Calculated results with some random noise added

* α-Al2O3 (space group R-3c), Mg_Al-Y_Al pair: approximate HSE06 binding energy with the Fermi level at the conduction band's bottom 0 eV
* HfZrO4 (space group Pc), Al_Zr-W_Hf pair, an ordered alloy: approximate HSE06 transition level above valence band (+1/0) 3.65 eV
* SiO2, Au interstitial with charge +1, α-quartz: approximate r2SCAN migration barrier (along [0 0 1]) 0.53 eV
* MgO (space group Fm-3m), Ga_Mg substitution next to an oxygen vacancy: approximate HSE06 transition level above valence band (+2/+1) 2.15 eV
* hexagonal La2O3 (space group P-3m1), nearest-neighbor pair of strontium in place of one lanthanum atom and hafnium at a lanthanum site: approximate HSE06 binding energy (attraction positive) for Hf_La(+1) + Sr_La(0) → Hf_La–Sr_La(+1) 0.44 eV
* wurtzite AlN (space group P63mc), B_Al-V_N pair: approximate HSE06 (remark: B_Al–v_N can rearrange into a lower defect) stabilization energy of the pair in B_Al(0) + v_N(0) → B_Al–v_N(0) 0.72 eV
* quartz-type GeO2, substitutional P on the Ge site and substitutional Hf on the Ge site side by side: approximate HSE06 binding energy of the neutral pair 0.46 eV
* BN (space group F-43m), single C atom replacing B next to the H_i defect: approximate HSE06 binding energy of the 0 complex 3.06 eV
* 3C-silicon carbide (space group F$\bar{4}$3m, no. 216), vanadium interstitial migration, doubly positive, unpaired electrons: 3: approximate r2SCAN meta-GGA (remark: If the spin changes on the way, to 1 unpaired electrons, the barrier in r2SCAN could be as low as 2.49 eV; If the spin changes on the way, to 1 unpaired electrons, the barrier in HSE06 could be as low as 2.58 eV) E$_m$ (3D) 3.14 eV
* wurtzite GaN, P substituting for N adjacent to Mg substituting for Ga: approximate HSE06 (remark: Mg_Ga–P_N can rearrange into a lower defect) thermodynamic 0/-1 level above the valence band 1.33 eV
* monoclinic ZrO2, Cl on O's site next to Hf on Zr's site: approximate HSE06 (0/-1) level measured from the valence band maximum 5.09 eV
* monoclinic HfO2, single W atom replacing Hf and a vacant Hf site side by side: approximate HSE06 (remark: W_Hf–v_Hf(-4) may not be converged; W_Hf–v_Hf can rearrange into a lower defect) transition level above valence band (-3/-4) 4.3 eV
* β-Ga2O3 (space group C2/m), Mg-on-Ga substitution adjacent to Be at a site normally held by Ga: approximate HSE06 binding energy (positive if they attract) (Be_Ga(0) + Mg_Ga(0) → Be_Ga–Mg_Ga(0)) 0.74 eV
* diamond cubic Si (space group Fd-3m), nearest-neighbour pair of Ga at a site normally held by Si and the Na interstitial: approximate HSE06 binding energy (positive if they attract) (Ga_Si(-1) + Na_i(+1) → Ga_Si–Na_i(0)) 0.87 eV
* HfSiO4 (space group I41/amd), Al_Si-Ti_Hf complex: approximate HSE06 0/-1 level, VBM-referenced 1.05 eV
* crystalline InGaZnO4, with Ga and Zn ordered in rows, Al_Ga-O_i pair: approximate HSE06 depth of the +2/+1 level below the CBM 2.92 eV
* bixbyite In2O3, missing oxygen atom beside zinc substituting for indium: approximate HSE06 binding energy with pair and constituents neutral 2.89 eV
* cubic InP (space group F-43m), Cd on In's site next to a vacancy of In: approximate HSE06 (remark: Cd_In–v_In can rearrange into a lower defect; v_In can rearrange into a lower defect) Fermi-level-dependent binding energy at the conduction band's bottom -0.9 eV
* bixbyite Y2O3, Ge on Y's site next to N on O's site: approximate HSE06 ε(+1/0) − E_V 2.25 eV
* MoS2 (space group P63/mmc), Ru migration by the interstitial mechanism, bulk 2H, charge 0: approximate r2SCAN (remark: At the highest saddle the closed shell isn't the lowest electronic state; If the spin changes on the way, to 2 unpaired electrons, the barrier in r2SCAN could be as low as 0.87 eV; If the spin changes on the way, to 2 unpaired electrons, the barrier in HSE06 could be as low as 0.78 eV) long-range migration barrier (within the (0 0 1) plane) 1.62 eV
* GaAs (space group F-43m), Y migration by the vacancy mechanism, zinc-blende, on Ga's site, paired with a vacancy of Ga, charge -3: approximate HSE06 migration enthalpy (in all three dimensions) 2.24 eV
* orthorhombic Si2N2O, 1NN complex of substitutional B on the Si site with F on the O sublattice: approximate HSE06 complex binding energy for total charge 0 2.74 eV